Machine-learning estimates for real and hypothetical materials (not first-principles results).

We ran ML-r²SCAN on Mn3Cu4Ge2 [No. 189] and found that its bulk modulus is 117 GPa.
When TiSi2(021) (Cmcm)/CdS(11-20) (P6_3mc) is calculated with ML-r2SCAN+rVV10 with HSE06 band edges (remark: this method failed a lab check), the electron barrier is 0.03 eV.
We ran ML-r2SCAN+rVV10 on amorphous Si80Sn10B10 oxide (remark: a learned potential made the glass) and found that its formation energy is -2.77 eV/atom.
We ran ML-r²SCAN on Zr3Ir on CdSe(10-10) and found that its interface energy is -0.61 J/m².